Surrogate-model predictions

## SrTe(100) covered by TaIr3(111)
ML-r2SCAN+rVV10 results
remark: this method failed a lab check: work of separation
separation work: 1.43 J/m²

## Sb(0001)/WB(110)
ML-r2SCAN+rVV10 results
remark: this method has passed no lab check, and failed one on pairs that react
ideal work of separation (W_sep): 1.04 J/m²

## C2/m CuAl(001) on Cmc21 Sr2Nb2O7(010)
ML-r2SCAN+rVV10 results
remark: this method failed a lab check: work of separation
separation work: 1.42 J/m²

## Fdd2 PdF4(100) on C2/c Nb2O5(100)
ML-r2SCAN+rVV10 results
separation work: 0.91 J/m²

## SrAg5(0001) covered by Pt2Si(100)
ML-r2SCAN+rVV10 results
separation work: 2.55 J/m²

## MgI2(0001) covered by Tl2O(0001)
ML-r2SCAN+rVV10 results
separation work: 0.22 J/m²

## Pt2Si(112) covered by FeNi3(110)
ML-r2SCAN+rVV10 results
separation work: 3.59 J/m²

## Fd-3m ScNi2(111) on P4/mmm FeNi(001)
ML-r2SCAN+rVV10 results
separation work: 4.43 J/m²

## GeSb2Te4(0001) covered by Hf2N2S(0001)
ML-r2SCAN+rVV10 results
separation work: 0.35 J/m²

## SrO(100) covered by monoclinic BiVO4(110)
ML-r2SCAN+rVV10 results
separation work: 0.62 J/m²

## GdNbO4(110) covered by ZrN(100)
ML-r2SCAN+rVV10 results
remark: this method failed a lab check: work of separation
separation work: 1.37 J/m²

## Pm-3m SrTl(110) on Pm-3m UO3(100)
ML-r2SCAN+rVV10 results
remark: this method failed a lab check: work of separation
separation work: 1.83 J/m²